Surrogate-model predictions for real and hypothetical materials (not simulated directly).

[ML-DFT-r2SCAN] Sr25Sb6As4S5O5 (space group C2/c, #15): electronic permittivity by r2SCAN = 6.49
[ML-DFT-r2SCAN] InGa3S5 (space group P63cm): electronic permittivity by r2SCAN = 5.89